Estimated by a model fitted to DFT

4H-carborundum (space group P6$_3$mc, no. 186), C-vacancy-assisted migration of C-site Sc, q=+1 | ML-r2SCAN meta-GGA | migration barrier 5.89 eV